Estimates from a network trained on simulations for materials that may not exist (not first-principles results)

ordered Ga0.5In0.5Te [P-6m2, #187], In monovacancy by ML-r²SCAN+rVV10 with HSE06 band edges (remark: further charges may be stable) → transition level above valence band (0/-1) 0.00 eV
CuO2Rh [R-3m, #166], substitutional N impurity at the O site by ML-r²SCAN with HSE06 band edges (remark: further charges may be stable) → transition level above valence band (0/-1) 1.02 eV
PbS4Sr3 [Pmmm, #47], S monovacancy by ML-DD-RSH-CAM (remark: further charges may be stable) → transition level above valence band (0/-1) 2.95 eV
SrYCuSe2S [Cmcm], Cu vacancy by ML-r²SCAN+rVV10 with HSE06 band edges (remark: further charges may be stable) → transition level above valence band (0/-1) 0.07 eV
As4SiSnZn2 [I-4, #82], substitutional Al impurity at the Sn site by ML-r²SCAN with HSE06 band edges (remark: further charges may be stable) → transition level above valence band (0/-1) 0.01 eV
Ag2CdS2Se2Si [C2, #5], substitutional Ni impurity at the Cd site by ML-HSE06 hybrid DFT (remark: further charges may be stable) → transition level above valence band (0/-1) 1.19 eV
F4Zr [P21/c, #14], substitutional S impurity at the F site by ML-HSE06 hybrid DFT (remark: further charges may be stable) → transition level above valence band (0/-1) 5.22 eV
BFS3SrZn [P-6, #174], S on the F site by ML-r²SCAN with HSE06 band edges (remark: further charges may be stable) → transition level above valence band (0/-1) 1.33 eV
Ce5La4Lu2N16P2 [C2/m, #12], P on the N site by ML-HSE06 hybrid DFT (remark: further charges may be stable) → transition level above valence band (0/-1) 1.54 eV
SSeSnTl2 [P21/m, #11], Se monovacancy by ML-HSE06 hybrid DFT (remark: further charges may be stable) → transition level above valence band (0/-1) 0.56 eV
BaPb2O2N2 [Pbcn], N vacancy by ML-HSE06 hybrid DFT (remark: further charges may be stable) → transition level above valence band (0/-1) 1.58 eV
B3Ca8F4GaSb8 [P-1, #2], B on the Sb site by ML-HSE06 hybrid DFT (remark: further charges may be stable) → transition level above valence band (0/-1) 0.35 eV
BeS4Zn3 [P-43m, #215], S on the Be site by ML-HSE06 hybrid DFT (remark: further charges may be stable) → transition level above valence band (0/-1) 2.13 eV
GaO4Ta [P2/c, #13], interstitial H atom by ML-DD-RSH-CAM (remark: further charges may be stable) → transition level above valence band (0/-1) 5.93 eV
Ag3SbSe4 [Pmn21, #31], substitutional Si impurity at the Sb site by ML-HSE06 hybrid DFT (remark: further charges may be stable) → transition level above valence band (0/-1) 0.05 eV
CuInS9Si7Te7 [I-4, #82], Cu monovacancy by ML-r²SCAN with HSE06 band edges (remark: further charges may be stable) → transition level above valence band (0/-1) 0.47 eV
AlGa2InO6 [P2/m, #10], Al monovacancy by ML-r²SCAN with HSE06 band edges (remark: further charges may be stable) → transition level above valence band (0/-1) 1.55 eV
Na3BP2 [P21/c], Mg on Na's site by ML-r²SCAN with HSE06 band edges (remark: further charges may be stable) → transition level above valence band (0/-1) 2.24 eV
Ba2CaS7Sn2 [P-1, #2], S on the Sn site by ML-HSE06 hybrid DFT (remark: further charges may be stable) → transition level above valence band (0/-1) 1.82 eV
CuMgO4Ru [Cmcm, #63], Cu monovacancy by ML-HSE06 hybrid DFT (remark: further charges may be stable) → transition level above valence band (0/-1) 0.72 eV
Ba2O6SbY [Fm-3m, #225], substitutional F impurity at the O site by ML-r²SCAN with HSE06 band edges (remark: further charges may be stable) → transition level above valence band (0/-1) 4.26 eV
AgInS2 [I-42d, #122], substitutional Mg impurity at the In site by ML-DD-RSH-CAM (remark: further charges may be stable) → transition level above valence band (0/-1) 0.20 eV
O8SiZr3 [I-42m, #121], substitutional Al impurity at the Zr site by ML-r²SCAN with HSE06 band edges (remark: further charges may be stable) → transition level above valence band (0/-1) 0.94 eV
CaMgO6Si2 [C2/c, #15], substitutional Al impurity at the Si site by ML-r²SCAN with HSE06 band edges (remark: further charges may be stable) → transition level above valence band (0/-1) 1.61 eV
ordered Ba0.75Sr0.25O [Cmmm, #65], substitutional K impurity at the Ba site by ML-r²SCAN with HSE06 band edges (remark: further charges may be stable) → transition level above valence band (0/-1) 0.35 eV
Rh3IrO6 [R-3], interstitial O by ML-DD-RSH-CAM (remark: further charges may be stable) → transition level above valence band (0/-1) 1.56 eV
La2Mo3O12 [Pbcn, #60], La on the Mo site by ML-r²SCAN with HSE06 band edges (remark: further charges may be stable) → transition level above valence band (0/-1) 3.01 eV
GeHg3Se4 [P-43m, #215], Se monovacancy by ML-DD-RSH-CAM (remark: further charges may be stable) → transition level above valence band (0/-1) 0.46 eV
ScAl3(BS3)4 [R32], C on S's site by ML-DD-RSH-CAM (remark: further charges may be stable) → transition level above valence band (0/-1) 1.63 eV
CdZnGe2P4 [I-4], C on P's site by ML-r²SCAN with HSE06 band edges (remark: further charges may be stable) → transition level above valence band (0/-1) 0.03 eV
BaCu2GeS4 [P3121, #152], substitutional Cs impurity at the Ba site by ML-r²SCAN with HSE06 band edges (remark: further charges may be stable) → transition level above valence band (0/-1) 0.18 eV
O48PSi22Tc [C2, #5], P on the Tc site by ML-r²SCAN with HSE06 band edges (remark: further charges may be stable) → transition level above valence band (0/-1) 3.13 eV